La5Mg2Sb (I4/mcm)
functional: ML-r2SCAN meta-GGA
free-carrier plasma frequency: 1.92 eV

Y5S4 (I4/m)
functional: ML-r²SCAN, from the Fermi surface
directionally averaged Drude plasma energy: 2.66 eV

HoMnIn (P-62m)
functional: ML-r2SCAN meta-GGA
free-carrier plasma frequency: 2.01 eV

Hf3ScGe5Mo2 (P4mm)
functional: ML-r²SCAN, from the Fermi surface
directionally averaged Drude plasma energy: 2.99 eV

Mg2Zr2Zn8Pd15Au (Pbam)
functional: ML-r2SCAN meta-GGA
free-carrier plasma frequency: 3.59 eV

Ba5Ga2Ag3Ge5Ir5 (P2/m)
functional: ML-r2SCAN meta-GGA
free-carrier plasma frequency: 2.76 eV

Sr2CaAg (P4mm)
functional: ML-r2SCAN meta-GGA
free-carrier plasma frequency: 3.58 eV

BaRhSn2Ir (I4mm)
functional: ML-r2SCAN meta-GGA
free-carrier plasma frequency: 3.80 eV

maslovite (BiPtTe)
functional: ML-r²SCAN+rVV10
free-carrier plasma frequency: 3.88 eV

Fe6Ag15Pd6Pt7 (Pbam)
functional: ML-r2SCAN meta-GGA
free-carrier plasma frequency: 4.34 eV

Ta4AlSiC2 (P-6m2)
functional: ML-r2SCAN meta-GGA
free-carrier plasma frequency: 4.45 eV

Pt4RhAl5 (P4/mmm)
functional: ML-r2SCAN meta-GGA
free-carrier plasma frequency: 6.50 eV

VTeSe3 (P21/m)
functional: ML-r²SCAN+rVV10, from the Fermi surface
directionally averaged Drude plasma energy: 1.70 eV

Y5PtIn4 (P4/mmm)
functional: ML-r2SCAN meta-GGA
free-carrier plasma frequency: 3.56 eV

Y12Al7ReSn2 (Pm)
functional: ML-r2SCAN meta-GGA
free-carrier plasma frequency: 1.46 eV

Ac5Pd2O12 (C2/m)
functional: ML-r2SCAN meta-GGA
free-carrier plasma frequency: 0.62 eV

Pt3GaS2 (R3m)
functional: ML-r2SCAN meta-GGA
r2SCAN plasma frequency: 3.46 eV

Ba2CuAgAs2 (Pmma)
functional: ML-r²SCAN+rVV10
free-carrier plasma frequency: 0.55 eV

Mg5ZnGa6 (Immm)
functional: ML-r2SCAN meta-GGA
free-carrier plasma frequency: 8.79 eV

BaPdTl3 (I4mm)
functional: ML-r2SCAN meta-GGA
free-carrier plasma frequency: 4.41 eV

BiPtS2 (P63/mmc)
functional: ML-r2SCAN meta-GGA
free-carrier plasma frequency: 4.41 eV

Ta3Ge4Zn (P4/mmm)
functional: ML-r2SCAN meta-GGA
free-carrier plasma frequency: 4.17 eV

Y5Ga2Ni8Sn3Pd12 (P1)
functional: ML-r2SCAN meta-GGA
free-carrier plasma frequency: 2.64 eV

La5PdGa2 (Pbam)
functional: ML-r2SCAN meta-GGA
free-carrier plasma frequency: 1.92 eV

Mo3Zn (Pm-3n)
functional: ML-r²SCAN, from the Fermi surface
directionally averaged Drude plasma energy: 3.83 eV

Sc4PdPt3Au8 (Fmmm)
functional: ML-r2SCAN meta-GGA
free-carrier plasma frequency: 3.91 eV

CaIrN (P42/mmc)
functional: ML-r2SCAN meta-GGA
free-carrier plasma frequency: 5.89 eV

CaFe5P2 (Immm)
functional: ML-r2SCAN meta-GGA
free-carrier plasma frequency: 2.58 eV

Li2Ca37N4 (P-3m1)
functional: ML-r2SCAN meta-GGA
free-carrier plasma frequency: 2.30 eV

AuAgCd3 (I4mm)
functional: ML-r2SCAN meta-GGA
free-carrier plasma frequency: 7.77 eV

MgInSn2 (P4/mmm)
functional: ML-r2SCAN meta-GGA
free-carrier plasma frequency: 8.81 eV

Fe5Al3 (Cmce)
functional: ML-r2SCAN meta-GGA
free-carrier plasma frequency: 4.31 eV